Estimates, from a fitted model

ML-estimated formation energy [eV/atom]
lutetium tritelluride = -0.91
YCF4 = -3.20
potassium hexabromotitanate(IV) = -1.70
tellurium(II) chloride = -0.51
CuPdF6 = -1.55
molybdenum monocarbide = -0.19
Al3Fe (space group P42/mnm) = -0.29
MgP2Cu = -0.43
Co4CO4 = -1.13
Ru4Sm5 = -0.29
Cd3In4As3P3 = -0.25
Te4MoWBr6 = -0.40
YIn2 = -0.56
Cl4K2Mn = -2.00
Ce0.48Ho5.52Mn23 = -0.13
Lu2Ni = -0.37
Te2SiH4O10 = -1.45
NbSi = -0.64
SrK2O2 = -2.02
K3BP2O8 = -2.64
RbCu2I5 = -0.65
RbC = 0.00
KSmGaAgF8 = -3.09
ScCO3 = -2.67
NbBa4 = 0.13
C3Ce2Si = -0.48
Sr0.87Al2Ir0.13 = -0.34
MoCr2 = 0.04
terbium(III) hydride = -0.63
Ge(Mo3Se4)2 = -0.55
SnVF7 (space group P-1) = -2.88
AuN3 = 0.81